Estimates from a network trained on simulations for materials that may not exist (not first-principles results):

Crystal	Space group	System	Functional	Remark	Result
AgMg(110) on LaB6(111) (calcium hexaboride structure)	-	-	ML-r²SCAN+rVV10	this method failed a lab check	separation work 1.4 J/m^2
ScAuSn	F-43m	interstitial H	ML-r²SCAN with HSE06 band edges	further charges may be stable	(+/0) level relative to the valence band maximum 0.1 eV
AcF₃	P6₃/mmc, #194	Se-for-F substitution	ML-HSE06 hybrid DFT	further charges may be stable	(+/0) level relative to the valence band maximum 3.6 eV
CaGe₂	I4₁/amd, #141	(107) surface	ML-r2SCAN meta-GGA	-	work function 3.8 eV
In in Cu at 700 K	-	-	ML-r2SCAN meta-GGA	-	GB segregation free energy -0.5 eV
NbRb₃Se₄	I4̄3m, #217	-	ML-HSE06 hybrid DFT	-	predicted band gap 2.7 eV
AsCuO₂	P2₁/m, #11	As vacancy, under the most favorable growth conditions for the defect	ML-r²SCAN+rVV10 with HSE06 band edges	further charges may be stable	defect formation energy at mid-gap 1.9 eV
BeNa₂Te₂	Ibam, #72	(010) surface	ML-r²SCAN+rVV10	-	ionisation energy 4.5 eV
Hf₂MnZn₂P₂Rh	P4mm, #99	-	ML-r2SCAN meta-GGA	-	enthalpy of formation -0.7 eV/atom
ReCa₂LiN₄	P2₁/m, #11	(102̄) surface, from the bulk band edges	ML-r2SCAN meta-GGA	-	ionisation energy 3.5 eV
film of YMg(110) on SrSnO₃(001), lattice match 2	-	-	ML-r²SCAN+rVV10 with HSE06 band edges	this method failed a lab check	n-type Schottky barrier height -0.4 eV
BaLaAgTe2Se	Cmcm	-	ML-r²SCAN+rVV10	-	CBM effective mass 0.6 m0
Ru(0001)/LiYF₄(101)	-	-	ML-r²SCAN+rVV10 with HSE06 band edges	-	n-type Schottky barrier height 4.3 eV
InAs₁₋ₓSbₓ (x = 0.0625)/In₀.₁₈₇₅Al₀.₈₁₂₅As₀.₁₈₇₅Sb₀.₈₁₂₅, coherently strained to (001)-oriented InAs₀.₉₃₇₅Sb₀.₀₆₂₅	-	-	ML-HSE06 + SOC	this method failed a lab check	barrier height for holes going from InAs₀.₉₃₇₅Sb₀.₀₆₂₅ to In₀.₁₈₇₅Al₀.₈₁₂₅As₀.₁₈₇₅Sb₀.₈₁₂₅ -0.1 eV
crystalline W₃ZrN₄ electrode on ZrO₂	-	-	ML-r2SCAN meta-GGA	a learned potential made the glass	unrelaxed W_sep 1.6 J/m^2
Ag₇O₃	C2/c, #15	-	ML-r2SCAN meta-GGA	-	enthalpy of formation -0.2 eV/atom
NbTa₃Na₄O₁₂	R3, #146	at a temperature of 300 K	ML-r2SCAN meta-GGA	-	lattice contribution to thermal conductivity in the isotopically pure limit 3.0 W m⁻¹ K⁻¹
amorphous Nb₂O₅-TiO₂-ZrO₂-SiO₂ (30.2 mol% ZrO₂, 25.8 mol% Nb₂O₅ and 8.8 mol% SiO₂, balance TiO₂)	-	-	ML-r²SCAN with HSE06's shift	a learned potential made the glass; this method failed a lab check	predicted Eg (Tauc) 4.2 eV
Cs2BaF4	Pbam	(211) surface	ML-r²SCAN+rVV10	-	ionisation energy 5.8 eV
AlₓGa₁₋ₓSb (x = 0.6875)/GaAs₁₋ₓSbₓ (x = 0.6875), coherently strained to (001)-oriented InP	-	-	ML-HSE06 + SOC	this method failed a lab check	barrier height for electrons going from Al₀.₆₈₇₅Ga₀.₃₁₂₅Sb to GaAs₀.₃₁₂₅Sb₀.₆₈₇₅ -0.3 eV
GeO	P2₁2₁2₁, #19	H interstitial defect	an ML model of the study of a defect (r²SCAN, against HSE06's band edges)	further charges may be stable	defect formation energy E_f (EF at midgap, most favorable chemical potentials) 1.5 eV
amorphous La₂O₃-ZrO₂-TiO₂ (28.1 mol% ZrO₂ and 6.6 mol% TiO₂, balance La₂O₃)	-	-	ML-r²SCAN+rVV10	a learned potential made the glass	formation energy per atom -3.7 eV/atom
V(100) contact to ML PtS₂	-	-	ML-r²SCAN+rVV10	-	unrelaxed work of adhesion 6.6 J/m^2
Fm-3m Ag(111) on P42/mnm SnO2(110)	-	-	ML-r²SCAN+rVV10	this method failed a lab check	ideal work of separation (W_sep) 1.3 J/m^2